Values estimated by a neural network for known or invented materials (not calculations):

With ML-PBEsol, we obtain for Sr2Ru3 (space group I-43d) an estimated VBM–CBM gap of 0.00 eV.